Estimates, from a fitted model

compound | ML-estimated fundamental band gap [eV]
Cs2Ti0.25Sn0.75I6 is 1.05
NaBi3F10 is 4.64
FeAsS3 is 1.13
Sn2SbS0.64Se1.36I3 is 1.53
Eu0.9La0.1O is 1.04
Ca0.99Ba0.11Ga1.8Ti0.1O4 is 4.76
Sr6W2ON6 is 1.42
Sr2Ca3Cl2O4 (I4/mmm) is 5.89
NaGaSe1.95S0.05 is 2.78
SrZrTeO6 is 3.98
RbPbCO3F is 4.30
Sr0.98Ca0.02O is 5.72
Pr4O3NCl3 is 4.02
EuBiMo2O9 is 3.06
K2CdCl4 is 5.09
CdWSe3 is 0.94
SnSe16I4 is 1.63
RbSrF3 is 10.25
Ba5Sc2Ta2O13 is 4.27
MgGaAl0.85In0.15Te4 (I-4, no. 82) is 1.90
Dy2Cu(SeO4)2(TeO3)2 is 3.01
Ga1.1Cu1.3Se1.7 is 1.60
Rb3Hg2Cl7 is 3.71
Gd3CuGeS7 is 2.50